## Tl4TiO4 (P-1)
ML-r2SCAN, quasi-harmonic to first order results
average linear CTE at 300 K (r2SCAN): 18.7 ppm/°C

## Be2TeS (I-42d), phosphorus at the sulfur position
ML-HSE06 hybrid DFT results
remark: further charges may be stable
(1-/0) defect level above the top of the valence band: 0.72 eV

## AgZn2GaO4 (I-42m), strontium at the silver position
ML-HSE06 hybrid DFT results
remark: further charges may be stable
(0/1+) defect level above the top of the valence band: 1.59 eV

## C2Ge4Al3N3 (C2/c)
ML-r2SCAN meta-GGA results
estimated energy gap: 0.00 eV